Machine-learning estimates, not calculations

Fm-3m TiN(100) on Fd-3m NdMg2(100) was studied in ML-predicted r2SCAN+rVV10, where its work of separation equals 1.69 J/m².

tetragonal NbP(101) grown on trigonal BiPO4(0001) was studied in ML-predicted r2SCAN+rVV10 (remark: this method failed a lab check: work of separation), where its work of separation equals 1.2 J/m².

hexagonal PtSb(10-11) grown on monoclinic TaAs2(20-1) was studied in ML-predicted r2SCAN+rVV10, where its work of separation equals 1.78 J/m².

Ia-3 Gd2O3(110) on Pnna GeAsSe(001) was studied in ML-predicted r2SCAN+rVV10, where its work of separation equals 0.6 J/m².

Within ML-predicted r2SCAN+rVV10, P63/mmc Re(10-10) on Cmcm FeAl6(111) is found to have a work of separation of 4.1 J/m².

cubic CdSe(110) grown on NaCl-type NaI(100) was studied in ML-predicted r2SCAN+rVV10, where its work of separation equals 0.2 J/m².

Within ML-predicted r2SCAN+rVV10, full-Heusler Co2MnAl(111) grown on hexagonal Hf2S(0001) is found to have a work of separation of 4.69 J/m².

Within ML-predicted r2SCAN+rVV10, Cu3Au-type NbIr3(100) grown on tetragonal WB(112) is found to have a work of separation of 5.25 J/m².

the CoAl(110)/ZnO(11−20) interface was studied in ML-predicted r2SCAN+rVV10 (remark: this method failed a lab check: a work of adhesion's change between two substrates), where its work of separation equals 1.64 J/m².

Within ML-predicted r2SCAN+rVV10, hexagonal InN(10-10) grown on tetragonal BaMoO4(101) is found to have a work of separation of 0.9 J/m².

Within ML-predicted r2SCAN+rVV10, tetragonal NiSi3P4(102) grown on cubic LiCl(100) is found to have a work of separation of 0.21 J/m².

monoclinic NbTe2(10-1) grown on tetragonal LiOH(001) was studied in ML-predicted r2SCAN+rVV10 (remark: this method failed a lab check: work of separation), where its work of separation equals 0.19 J/m².

Within ML-predicted r2SCAN+rVV10, tetragonal W2B(001) grown on cubic YN(100) (remark: this method failed a lab check: work of separation) is found to have a work of separation of 2.66 J/m².

P4/mmm FePd(001) on Fm-3m LiCl(100) was studied in ML-predicted r2SCAN+rVV10 (remark: this method failed a lab check: work of separation), where its work of separation equals 0.65 J/m².

cubic LuS(100) grown on hexagonal ZnO(10-10) was studied in ML-predicted r2SCAN+rVV10 (remark: this method failed a lab check: work of separation), where its work of separation equals 1.71 J/m².

Within ML-predicted r2SCAN+rVV10, cubic V3Sb(110) grown on body-centered cubic Nb(100) is found to have a work of separation of 4.9 J/m².